| Compound | Space group | System | Functional | Remark | Result |
|---|---|---|---|---|---|
| melt-quenched amorphous silicon lanthanum boron oxynitride (Si0.66La0.24B0.1O1.696N0.089) | - | - | ML-r²SCAN+rVV10 | a learned potential made the glass | density 3.46 g/cm^3 |
| CsBiO2 | No. 57 | (100) facet | ML-r2SCAN meta-GGA | - | ionisation energy 4.51 eV |
| calcium titanate | No. 57 | - | ML-r2SCAN meta-GGA | - | incompressibility 182 GPa |
| Hf4TaIn3 | No. 139 | (118) facet | ML-r2SCAN meta-GGA | - | r²SCAN adsorption energy of H -1.27 eV |
| diamond(001)–PdSb2 interface | - | - | ML-r2SCAN meta-GGA | - | interface energy 4.61 J/m2 |
| melt-quenched amorphous In0.6Ga0.23Sn0.1W0.07O1.66 | - | - | ML-r²SCAN+rVV10 | a learned potential made the glass | Young's modulus (Y) 107 GPa |
| Li2CoZrS4 | No. 7 | - | ML-HSE06 hybrid DFT | - | optical permittivity ε_opt 5.66 |
| Cd2AsN3 | Cmc21 | - | ML-HSE06+D3 | - | estimated electronic band gap 1.82 eV |
| GaP(001)–Ti3Ga interface | - | - | ML-r2SCAN meta-GGA | - | interface energy -0.21 J/m2 |
| SnP2N4 | Cmm2 | (110) surface | ML-r2SCAN meta-GGA | - | specific surface energy 1.42 J/m2 |
| Al3Sc(111)/IrSi(010) interface | - | - | ML-r²SCAN+rVV10 | this method failed a lab check | separation work 3.35 J/m2 |
| Sc2Pd3Ga5 | No. 36 | - | ML-r2SCAN meta-GGA | - | elastic shear modulus 36.6 GPa |
| Tl3SbSe4 | No. 62 | - | ML-r2SCAN meta-GGA | - | ε_∞ (r2SCAN) 9.0 |
| AgInTe2 | I-42d | Ag migration by the interstitial mechanism, charge: 1, path: the easiest | ML-r²SCAN+rVV10 on a learned potential's paths | - | migration energy barrier 0.17 eV |
| YGaO3 | P63cm | - | ML-r2SCAN meta-GGA | - | static relative permittivity 12.7 |
| Rb2CdZn5O7 | Pmn21 | (010) surface | ML-r2SCAN meta-GGA | - | ionisation energy 4.26 eV |